| Compound | Symmetry | Theory | Reflectance below the gap |
|---|---|---|---|
| Al₆MoO₁₂ | R3̄ | ML-r2SCAN meta-GGA | 0.123 |
| NaPS₂ | Cc | ML-HSE06 hybrid DFT | 0.121 |